Properties predicted by machine learning for possibly hypothetical materials:

1. SrCaSn [P4/nmm, no. 129]: ML-DFT (r2SCAN) vibrational free energy (50 K) 19.7 meV/atom
2. Cu2Pt [P4/nmm]: ML-DFT (r2SCAN) vibrational free energy (50 K) 27.2 meV/atom
3. Te$_3$Be$_2$V$_2$Sb$_4$ [P-3m1, no. 164]: ML-r²SCAN+rVV10 vibrational free energy (50 K) 34.2 meV/atom
4. HfVN [Pnma, no. 62]: ML-DFT (r2SCAN) vibrational free energy (50 K) 59.3 meV/atom
5. Sr$_{11}$P$_{10}$ [I4/mmm, no. 139]: ML-DFT (r2SCAN) vibrational free energy (50 K) 29.5 meV/atom
6. CZr$_7$ [Fm-3m, no. 225]: ML-DFT (r2SCAN) vibrational free energy (50 K) 32.1 meV/atom
7. InGa$_3$P$_4$ [P-43m, no. 215]: ML-r²SCAN+rVV10 vibrational free energy (50 K) 44.0 meV/atom
8. CaInI3 [Cmcm]: ML-DFT (r2SCAN) vibrational free energy (50 K) 11.8 meV/atom